Estimated by a model fitted to DFT

Q: What does estimated HSE06 give for the nearest-neighbour configuration of In on the Si sublattice and Ge at a site normally held by Si in 4H-SiC?
A: The binding energy (positive if they attract) (Ge_Si(0) + In_Si(0) → Ge_Si–In_Si(0)) is -0.07 eV.

Task: estimate the ML-estimated HSE06 result for beryllium replacing a tin atom paired with zirconium in place of one tin atom in rutile SnO2.
Answer: pair binding energy (Be_Sn(-2) + Zr_Sn(0) → Be_Sn–Zr_Sn(-2)) 0.32 eV

Q: What does surrogate HSE06 give for Be on Al's site next to Ge on Al's site in theta-Al2O3?
A: The stabilization energy of the pair in Be_Al(-1) + Ge_Al(+1) → Be_Al–Ge_Al(0) is 0.61 eV.

Task: estimate the surrogate HSE06 result for the Co_i-O_i complex in monoclinic HfO2.
Answer: binding energy (positive if they attract) (Co_i(+2) + O_i(-2) → Co_i–O_i(0)) 1.47 eV

Q: What does estimated HSE06 give for a Cu_i interstitial beside substitutional nitrogen on the carbon sublattice in diamond?
A: The binding energy evaluated at the valence band's top is -1.05 eV.

Task: estimate the ML-estimated HSE06 result for Cl on As's site next to Si on As's site in cubic GaAs.
Answer: complex binding energy with E_F at mid-gap 0.58 eV

Q: What does ML-predicted HSE06 give for a complex of Cl occupying one S site and substitutional Mg on the W site at nearest-neighbour separation in tungstenite (WS2) (P63/mmc)?
A: The stabilization energy of the pair in Cl_S(+1) + Mg_W(-2) → Cl_S–Mg_W(-1) is 1.82 eV.

Q: What does ML-estimated HSE06 give for a complex of Cd substituting for Si and an extra, interstitial Na atom in β-Si3N4?
A: The complex binding energy, Cd_Si(-1) + Na_i(+1) → Cd_Si–Na_i(0) is 1 eV.

Task: estimate the ML-HSE06 result for interstitial Ni beside a Si atom occupying a P site in zinc-blende InP (F-43m).
Answer: reaction energy gain for Si_P(-1) + Ni_i(+2) → Si_P–Ni_i(+1) 0.98 eV

Q: What does estimated HSE06 give for a complex of substitutional C on the Si sublattice and Ga in place of one Si atom in zinc-blende SiGe (F-43m) (an ordered alloy)?
A: The binding energy of the complex formed via C_Si(0) + Ga_Si(-1) → C_Si–Ga_Si(-1) is 0.09 eV.

Task: estimate the surrogate HSE06 result for the Ca_La-Li_La complex in rhombohedral LaAlO3 (R-3c).
Answer: stabilization energy of the pair in Ca_La(0) + Li_La(+1) → Ca_La–Li_La(+1) 0.74 eV

Q: What does ML-predicted HSE06 give for a nearest-neighbor pair of a N interstitial and Ge on the La site in A-La2O3?
A: The binding energy of the 0 complex is 1.04 eV.

Q: What does estimated HSE06 give for substitutional K on the Ga site with the Zn-on-Ga substitution as its nearest neighbour in monoclinic Ga2O3?
A: The pair binding energy (K_Ga(-2) + Zn_Ga(-1) → K_Ga–Zn_Ga(-3)) is -0.69 eV.

Task: estimate the ML-predicted HSE06 result for the La_Zr-Li_Hf complex in HfZrO4 (Pc) (an ordered alloy).
Answer: binding energy (positive if they attract) (between neutral defects) 1.48 eV

Q: What does surrogate HSE06 give for a nearest-neighbor pair of an O_i interstitial and a Sn_Zn substitution in zinc-blende ZnSe?
A: The complex binding energy with E_F at the conduction band's bottom is 0.24 eV.

Q: What does ML-estimated HSE06 give for the V_Si-Cu_i complex in silicon?
A: The binding energy with pair and constituents neutral is 2.01 eV.